These notes report only estimates from a machine-learned model of what the named methods would give, not calculations or measurements. Some random noise has been added.

For interstitial Na added to the Ga3V complex in Ge (Fd-3m), the ML-HSE06 attachment energy (one extra neutral interstitial joining a neutral cluster, positive if bound) is 2.17 eV.
As for interstitial Pt placed at the Hf5Ge3-on-Ge(111) interface (remark: an idealized interface), the segregation energy per atom (most stable interface position minus a position inside the semiconductor) with ML-r2SCAN comes out at -2.1 eV.
The ML-r2SCAN dopant segregation energy (best interface site relative to the semiconductor interior, negative if the interface is preferred) for the ZrGe2 (C49)/SiGe(001) interface with a single Zn interstitial (remark: an idealized interface) is -2.20 eV.
The entry for germanium with a substitutional In atom sitting right next to a substitutional Na atom records the ML-HSE06 binding energy (energy released when two neutral defects form a neutral pair) as about 0.6 eV.
Method: ML-HSE06; property: neutral complex binding energy; structure: an interstitial Mn atom trapped at a single O vacancy in bixbyite In2O3; value: 0.7 eV.
ML-HSE06 neutral-state binding energy for Li substituting for B directly beside Sb substituting for B in bulk hexagonal BN: 4.9 eV.
Method: ML-HSE06; property: binding energy (separated minus paired, all defects neutral); structure: Li substituting for Si next to a single Cd atom replacing Si in Si (Fd-3m); value: 1.2 eV.
For Pb(111)/Sr-ended cubic perovskite-type SrVO3(001) with F at a dose of 4.1e14 cm^-2 between film and substrate (remark: this method has passed no lab check, and failed one on pairs that react), we find the ML-r2SCAN+rVV10 interfacial work of separation to be about 0.48 J/m².
For reference, the ML-r2SCAN relaxed separation work for Ru(0001) on GeO2(0001) (quartz structure) with B at a coverage of 3/4 ML trapped beneath the film (remark: not checked against measurements) is 0.0 J/m².
The best-site segregation energy for the Ni_i defect at the buried interface of V3Si-covered Si(110) (remark: an idealized interface), according to ML-r2SCAN, is -1.63 eV.
The complex binding energy (sum of the two neutral formation energies minus that of the neutral pair) for a pair of adjacent defects in hafnon, HfSiO4 comprising the In-on-Hf substitution and Al at a site normally held by Hf, according to ML-HSE06, is about 0.34 eV.
For the nearest-neighbour pair of F occupying one O site and a single O vacancy in Y2O3, the defect-pair binding energy (all species neutral, positive for attraction) expected from ML-HSE06 is about -0.16 eV.
